ML-r²SCAN+rVV10 gives Na3AmBi2 (space group P-3m1) a Fermi-level density of states g(EF) in the presence of SOC of 0.590 per eV per atom.